Within ML-r2SCAN, orthorhombic Ge1 Li2 O2 in P2_12_12_1, No. 19 is found to have a maximum e33 over all directions of 0.16 C/m².

Within ML-r2SCAN, hexagonal Ni1 Pt2 Zr1 in P6_3cm, No. 185 is found to have an imaginary part of the dielectric constant due to interband transitions at 1.25 eV of 31.0.

A neutral F vacancy in monoclinic C13H17FO2 in C2, No. 5 (fluorine-rich environment) was studied in ML-r2SCAN+rVV10, where its defect formation energy (no ionic relaxation) equals 5.08 eV.

Within ML-r2SCAN+rVV10 with HSE06 band edges, the tetragonal GeO2(101)/orthorhombic GeSe(100) interface is found to have a barrier height for electrons going from GeSe to GeO2 of -0.80 eV.

Within ML-r2SCAN, orthorhombic Fe2 In5 Zr1 in Immm, No. 71 is found to have an imaginary part of the dielectric constant due to interband transitions at 0.75 eV of 43.1.

Within ML-HSE06, O replacing As in cubic As1 In1 in F-43m, No. 216 (remark: further charges may be stable) is found to have a (0/+) defect level below the bottom of the conduction band of 0.00 eV.

Within ML-r2SCAN, monoclinic Pd1 Te1 Zr2 in P2_1/m, No. 11 is found to have a Young modulus of 113 GPa.

orthorhombic Co2 N2 Sr1 in Ibam, No. 72 was studied in ML-r2SCAN, where its average imaginary part of the interband relative permittivity (800–2500 nm) equals 19.6.

the trigonal Pr2O3(0001)/orthorhombic La4O4Se3(100) interface was studied in ML-r2SCAN+rVV10 with HSE06 band edges (remark: 4f levels left out), where its barrier height for electrons going from La4O4Se3 to Pr2O3 equals 1.56 eV.

monoclinic ordered In0.875Ga0.125Sb in C2, No. 5 was studied in ML-r2SCAN+rVV10, where its bandgap calculated with spin–orbit coupling (SOC) equals 0.02 eV.

Within ML-r2SCAN, Fe4PtSn in P6/mmm is found to have an imaginary part of the dielectric constant due to interband transitions at 5 eV of 7.76.

Within ML-r2SCAN, tetragonal Ga1 Sc5 Zn4 in P4/mmm, No. 123 is found to have a Pugh ratio (K/G) of 1.66.

Ta4InTeW4 in I4mm was studied in ML-r2SCAN+rVV10, where its lowest plasma frequency ωp equals 1.66 eV.

Within ML-r2SCAN, BaMoO4 in I41/a is found to have an in-plane (ab) electron effective mass of 2.33 m_0.

In replacing Cd in tetragonal Be1 Cd3 Te4 in I-42m, No. 121 (optimal growth conditions for forming the defect) was studied in ML-r2SCAN+rVV10 with HSE06 band edges (remark: further charges may be stable), where its defect formation energy at the valence band maximum (q = -1) equals 2.78 eV.

Within ML-r2SCAN, Na2ZrGeO5 in P21/c (at 300 K) is found to have a constant-volume heat capacity of 2.49 MJ/(m³ K).